Estimates, from a fitted model

Columns: ML-estimated a lattice parameter [Å]; ML-estimated melting point [K]
F-43m NdMnNiS 5.37 1500
B4 Ga1 Mg1 (P6/mmm, No. 191) 3.57 1600
Ir2 O9 Pb1 S2 (I4/mmm, No. 139) 6.25 1200
Fd-3m NaVZnF6 7.0 1100
Mn₃Cu₀.₇Co₀.₃N₀.₈₈ (Pm3̄m, No. 221) 3.89 1400
Co1 Cu1 La1 Sn1 (Fm3̄m, No. 225) 5.95 1300
Cs₂CuCl₂.₄₁Br₁.₅₉ (I4/mmm, No. 139) 5.89 680
Fe₀.₉₂Co₀.₀₈Se (P4/nmm, No. 129) 3.87 1200